non-crystalline Ta0.29Sn0.15Se0.56 by ML-r²SCAN+rVV10 (remark: a learned potential made the glass) → formation energy -0.6 eV/atom
non-crystalline Al0.69Y0.24Ge0.07O1.535 by ML-r²SCAN+rVV10 (remark: a learned potential made the glass) → formation energy -3.3 eV/atom
amorphous Sr61Si27Y12 oxide by ML-r²SCAN+rVV10 (remark: a learned potential made the glass) → formation energy -3.3 eV/atom
non-crystalline Ge0.42Hf0.23In0.22Zr0.13O1.89 by ML-r²SCAN+rVV10 (remark: a learned potential made the glass) → formation energy -2.4 eV/atom
amorphous Fe63P32Ti5 by ML-r2SCAN (remark: a learned potential made the glass) → formation energy -0.3 eV/atom
amorphous Ni76Si14Sr10 oxide by ML-r²SCAN+rVV10 (remark: a learned potential made the glass) → formation energy -2.0 eV/atom
amorphous Ge25Sb10Se60Te5 by ML-r²SCAN+rVV10 (remark: a learned potential made the glass) → formation energy -0.2 eV/atom
non-crystalline Ca0.61Si0.31B0.08O1.35 by ML-r²SCAN+rVV10 (remark: a learned potential made the glass) → formation energy -3.2 eV/atom
amorphous In39Sn32Ga25Al4 oxide by ML-r²SCAN+rVV10 (remark: a learned potential made the glass) → formation energy -1.9 eV/atom
non-crystalline Al0.55Si0.39Ti0.06O1.725 by ML-r²SCAN+rVV10 (remark: a learned potential made the glass) → formation energy -3.1 eV/atom
amorphous Si87Ca13 oxynitride with 39% N by ML-r²SCAN+rVV10 (remark: a learned potential made the glass) → formation energy -2.2 eV/atom
amorphous Sb47As17Se36 by ML-r²SCAN+rVV10 (remark: a learned potential made the glass) → formation energy 0.0 eV/atom